# Neural-network predictions

According to ML-r²SCAN, Pr₇Co₃P₁₅Rh₁₄ (Immm) (remark: 4f levels left out) has a predicted E_gap of 0.00 eV.